| compound | space group | system | theory | remark | result |
|---|---|---|---|---|---|
| NbSb2H3O9 | P21/c | - | ML-DFT-r2SCAN | - | estimated energy band gap 3.23 eV |
| (001)-oriented Ca₂Ni(TeO₃)₃ surface | #19 | - | ML-DFT-r2SCAN | - | E_vac − E_VBM 5.54 eV |
| amorphous Al52Si30Sc18 oxide | - | - | ML-r²SCAN+rVV10 | a learned potential made the glass | dens. 2.98 g cm⁻³ |
| Cd(0001)/SiO₂(110) (rutile type) stack | - | - | ML-r²SCAN+rVV10 | this method failed a lab check | separation work 0.52 J m⁻² |
| interface of NaTaₓSb₁₋ₓO₃ (x = 0.5) with La₀.₅Y₀.₅Al₀.₂₅Sc₀.₇₅O₃ (substrate: SrHf₀.₂₅Ti₀.₇₅O₃(001)) | - | - | an ML model of a dielectric-dependent hybrid + spin-orbit coupling | this method failed a lab check | conduction band offset of the second layer with respect to the first layer 1.86 eV |
| La₃BeScS₇ | #173 | - | ML-r²SCAN+rVV10 | - | G 33.2 GPa |
| Na₆Sm₂Si₇O₂₀ | #2 | - | ML-DFT-r2SCAN | - | hole mass 15.2 m0 |
| Y₃Th₅Zr₂N₁₀ | #141 | - | ML-r²SCAN+rVV10 | - | formation energy per atom -1.89 eV per atom |
| (001)-oriented C₂₀H₃₀N₈O₈ surface | #2 | from the bulk band edges | ML-DFT-HSE06 | - | E_vac − E_VBM 6.09 eV |
| VO(SeO₃)·H₂O | #2 | - | ML-r²SCAN+U | - | hole mass 10.3 m0 |
| (010)-oriented Ti₂₆Bi₈B₃Pt₃₀N₉ surface | #59 | - | ML-DFT-r2SCAN | - | workfunction 4.21 eV |
| Co alloyed with Tl (T = 800 K) | - | - | ML-DFT-r2SCAN | - | free energy change per solute atom on segregation from the bulk to grain boundaries -0.91 eV |